| Crystal | Method | Remark | Formation energy [eV/atom] |
|---|---|---|---|
| 75.4ZrO2·19.9SiO2·3.1La2O3·1.6Ta2O5 glass | ML-r2SCAN+rVV10 | a learned potential made the glass | -3.52 |
| amorphous Ge11S48Te41 | ML-r2SCAN+rVV10 | a learned potential made the glass | 0.00 |
| Ge11As15Te63Se11 glass | ML-r2SCAN+rVV10 | a learned potential made the glass | 0.06 |
| amorphous B74N26 at 2.943 g/cm³ | ML-r2SCAN+rVV10 | a learned potential made the glass | -0.28 |